According to ML-HSE, tetragonal B2 Hf2 N1 (I4/mmm, #139) has an estimated band gap of 0.00 eV.